Output of a DFT surrogate.

ScPtNiZn in Cc was studied in ML-r2SCAN, where its ΔE$_{f}$ equals -0.72 eV per atom.
Within an ML model of the study of a defect (r2SCAN+rVV10, against HSE06's band edges), a hydrogen interstitial ($\mathrm{H_{i}}$) in C$_{7}$N$_{2}$S$_{2}$F$_{5}$ in C2/c (remark: further charges may be stable) is found to have a defect formation energy for a midgap Fermi level, minimized over the allowed atomic chemical potentials of 1.12 eV.
BaYMgAu$_{2}$ in Cmc2$_{1}$ was studied in ML-r2SCAN+rVV10, where its estimated band gap equals 0.00 eV.
Mo(110) bonded to TeO$_{2}$(100) (paratellurite type) was studied in ML-r2SCAN+rVV10 with HSE06 band edges, where its n-type barrier height equals 1.99 eV.
Within ML-r2SCAN, CaRh$_{5}$Pt$_{42}$ in C2/m is found to have an estimated band gap of 0.00 eV.
BaPd$_{2}$GeP in I4mm was studied in ML-r2SCAN, where its estimated band gap equals 0.00 eV.
Within ML-r2SCAN, magnesium dissolved at low concentration in V in Im$\bar{3}$m is found to have a ΔH$_{sol}$ (elemental solute reference) of 1.38 eV.
the Zr$_{4}$Au$_{2}$B$_{3}$(0001) surface in P$\bar{3}$m1 was studied in ML-r2SCAN, where its surface energy per unit area equals 0.95 J m-2.